Formula  Space group  System  Functional  Remark  Result
a-ZnWGeSiOx (Zn:W:Ge:Si = 52:22:14:12)  -  -  ML-r2SCAN+rVV10  a learned potential made the glass  modulus of elasticity in tension 63 GPa
Zn₂Pt₆Si  Fm3̄m  -  ML-r2SCAN+rVV10  -  compression modulus 232 GPa
HfN on 3C-SiC(110)  -  -  ML-r²SCAN  -  interface energy 1.84 J m-2
MoO₃ (101̄0)  P6  -  ML-r2SCAN+U  -  ionization energy 8.40 eV
junction between In₀.₁₂₅Al₀.₃₁₂₅Ga₀.₅₆₂₅N and AlₓGa₁₋ₓN (x = 0.3125), coherently strained to (0001)-oriented GaN  -  -  ML-HSE06 + spin-orbit coupling  this method failed a lab check  valence-band offset (In₀.₁₂₅Al₀.₃₁₂₅Ga₀.₅₆₂₅N minus Al₀.₃₁₂₅Ga₀.₆₈₇₅N) 0.16 eV
TiIr–AlGaN₂ (0001) interface  -  -  ML-r²SCAN  -  interface energy 0.27 J m-2
Cr2Pt5Ge2  P3m1  -  ML-r²SCAN  -  compression modulus 177 GPa
W₃Ti₂Na₉Rb₃O₁₉  P3  temperature: 300  ML-r²SCAN  -  κL (avg., isotopically pure, 300 K, r2SCAN-BTE) 1.09 W m-1 K-1
Rh₆Mn₅Si  Immm  -  ML-r²SCAN  -  formation enthalpy -0.58 eV/atom
BaMg₃Cu₁₈Si₁₀Tc₆ (110)  Cm  -  ML-r²SCAN  -  surface energy γ 1.37 J m-2
bilayer CuF(OH)  -  -  ML-r2SCAN+rVV10  this method failed a lab check  work of separation W_sep 0.862 J m-2
La3Sb5O12  I-43m  Cd on Sb's site  an ML model of the study of a defect (r2SCAN, against HSE06's band edges)  further charges may be stable  E_form (mid-gap Fermi level, growth conditions favoring the defect) 1.31 eV
a-Be₂Y₂O₅–monolayer WSe₂ interface  -  -  ML-r2SCAN with hybrid band edges  a learned potential made the glass; this method failed a lab check  conduction-band offset (Be₂Y₂O₅ minus WSe₂) 2.89 eV
Ti₂CGe₃ (001)  Amm2  -  ML-r²SCAN  -  surface energy γ 1.10 J m-2
Zn₃Ba₄TeSe₂O₆  P1  -  ML-r2SCAN+rVV10  -  formation enthalpy -2.05 eV/atom
SnCr₃V₆Te₆S₈  Amm2  -  ML-r²SCAN  -  compression modulus 41.2 GPa
Cd₉Tl₆ScYTe₁₅  C2/c  -  ML-r2SCAN and r2SCAN+rVV10  -  static dielectric constant 26.2
CaSrBa₂Te₄  I4/m  -  ML-optB86b-vdW  -  formation enthalpy -1.79 eV/atom
InPS₄ (100) [I4̄]/HfSiO₄ (110) [I4₁/amd] interface  -  -  ML-r2SCAN+rVV10 with HSE06 band edges  -  valence-band offset (InPS₄ minus HfSiO₄) 2.19 eV
K3Zn2F7  I4/mmm  Ca on Zn's site  ML-r2SCAN with HSE06 band edges  further charges may be stable  (0/-1) CTL above the VBM 6.54 eV
AgIr4Pd5Se9  C2/m  -  ML-r²SCAN  -  modulus of rigidity (G) 35.8 GPa
Zn₃Rh₂  P4/m  Zn_Rh–Rh_Zn double antisite, charge: 0  ML-r²SCAN  -  energy cost of swapping two nearby atoms 1.11 eV
In₄CdMgS₈ (0001)  R3m  -  ML-r²SCAN  -  surface energy γ 0.40 J m-2
CaSbS₂Br  C2/m  -  ML-r²SCAN  -  high-frequency dielectric constant ε∞ (r2SCAN) 6.15